Estimates, from a fitted model

Columns: ML-estimated bandgap [eV]; ML-estimated highest phonon frequency [cm⁻¹]
Li2 Pb1 Se4 Si1 (P3221): 2.0 470
F10 H6 Na2 O3 Rb2 Sb2: 5.2 1800
Nd0.6Ti1.4O2.28S0.66: 0.56 640
Cs0.5Rb1.5ZrCl6: 4.6 340
Fe1 Mn1 Mo3 Se8: 0.57 340
Ag0.96Cu0.04I: 2.8 130
ZnHgS4C3.6O0.4N4: 3.3 2300
Zn0.49Ni0.51O: 3.5 490